# A fitted model's guesses for known or invented materials (not first-principles results)

Formula  Symmetry  Case  Method  Remark  Result
P63/mmc Zn(0001) on R-3c TeO3(0001), fit 2  -  -  ML-r2SCAN+rVV10 with HSE06 band edges  this method failed a lab check  electron injection barrier -0.23 eV
In0.1875Al0.625Ga0.1875As/InAlP (In content 56.25%) interface on a (110) Si substrate  -  -  ML-HSE06 + SOC  this method failed a lab check  hole barrier from In0.1875Al0.625Ga0.1875As into In0.5625Al0.4375P 0.46 eV
Tm3B5O12  #53  point defect C_{O}  ML-HSE06  further charges may be stable; 4f levels left out  (+/0) donor level above the valence band 2.58 eV
Cu2Au6Zn  #69  one zinc and one copper atom with their lattice sites swapped, charge: 0  ML-r2SCAN  -  swap energy ΔE_swap for two nearby atoms 0.00 eV
glassy Si0.6B0.4O1.06N0.5  -  -  ML-r2SCAN with HSE06's shift  a learned potential made the glass; this method failed a lab check  predicted Tauc band gap 5.43 eV
hexagonal Ru (10-10)/tetragonal MoSi2 (110) junction  -  -  ML-r2SCAN+rVV10  this method failed a lab check  work per unit area to separate the interface into two free surfaces 5.20 J/m^2
AgP3N4O2  #218  point defect V_{O}⁰, O-rich conditions  ML-r2SCAN  -  formation energy E_f 3.41 eV
glassy GaO0.81N0.46  -  -  an ML model of a learned potential  -  ρ 4.44 g cm⁻³
PtTiIn2  #225  (110) surface  ML-RPBE  -  DFT-RPBE CH3 adsorption energy 0.79 eV
Ga4NiIn  #216  -  ML-r2SCAN  -  free-carrier plasma frequency 6.96 eV
SrYIr4  #216  -  ML-r2SCAN  -  K_0 189 GPa
amorphous Zr57La43 oxide  -  -  ML-r2SCAN  a learned potential made the glass  total dielectric constant (electronic + ionic) 24.7
Hf3Mo electrode on a-HfO2  -  -  ML-r2SCAN  a learned potential made the glass  work of separation with slabs frozen at the interface geometry 3.74 J/m^2
MgCd2As2  #142  (112) surface  ML-r2SCAN+rVV10  -  valence band maximum below the vacuum level 4.59 eV
a-Ge0.9Dy0.1O1.95/GaN insulator-semiconductor interface  -  -  ML-r2SCAN with hybrid band edges  a learned potential made the glass; this method failed a lab check; 4f levels left out  conduction-edge offset (Ge0.9Dy0.1O1.95 minus GaN) 1.00 eV
NaSbO3/CaSnO3 on Sr0.5Pb0.5Ti0.75Ge0.25O3(001)  -  -  an ML model of a dielectric-dependent hybrid + SOC  this method failed a lab check  hole barrier from NaSbO3 into CaSnO3 -0.08 eV
glassy ZrO2/La2O3-doped TiO2 (7.4 mol% ZrO2 and 5.3 mol% La2O3)  -  -  ML-r2SCAN  a learned potential made the glass  total dielectric constant (electronic + ionic) 30.9
KAg9Zn2  Cmce  -  ML-r2SCAN  -  predicted band gap E_g 0.00 eV
monolayer SnSe on TaSe2  -  -  ML-r2SCAN+rVV10 with HSE06 band edges  this method failed a lab check  electron injection barrier 1.57 eV
TlCr6Sn2S5  #87  -  ML-r2SCAN  -  shear modulus G 26.3 GPa
GaIn2As3  Cc  As vacancy  ML-r2SCAN with HSE06 band edges  further charges may be stable  (+/0) donor level above the valence band 0.62 eV
Ba2Al9Ga3Ag2Pd  #115  -  ML-r2SCAN  -  E_f -0.33 eV per atom
Fm-3m Pt(111) on Ia-3 Ho2O3(100)  -  -  ML-r2SCAN+rVV10  this method failed a lab check  work per unit area to separate the interface into two free surfaces 1.50 J/m^2
AgMg (110) deposited on BN (110) (zinc blende structure)  -  -  ML-r2SCAN+rVV10 with HSE06 band edges  -  electron injection barrier 2.30 eV